formula & symmetry & theory & remark & result \\
\hline
Mn$_{4}$Fe$_{12}$CuAu$_{3}$ & No. 148 & ML-r2SCAN meta-GGA & - & sunlight absorbed by an opaque piece 36.9 % \\
DyAgSe2 & P212121 & ML-r2SCAN meta-GGA & - & birefringence 0.134 \\
TiV2Sn4C4 & Pm-3 & ML-r2SCAN meta-GGA & - & reflectance (633 nm) 54.2 % \\
LaZrPd$_{4}$Au$_{8}$ & No. 65 & ML-r2SCAN meta-GGA & - & states at Fermi level 0.357 per eV per atom \\
Y$_{6}$C$_{2}$SeTe$_{3}$ & No. 12 & ML-r2SCAN meta-GGA & - & least unscreened plasma energy over polarisations 2.03 eV \\
Ta6RhTe & Cmcm & ML-r2SCAN meta-GGA & - & permittivity at 633 nm (ε1) 0.6 \\
BaAg$_{3}$C$_{2}$ & No. 12 & ML-r2SCAN meta-GGA & - & reflectance (450 nm) 38.0 % \\
amorphous In46Sn25La19Zn10 oxide & - & ML-r²SCAN+rVV10 & a learned potential made the glass & mean coordination of the cations 5.74 \\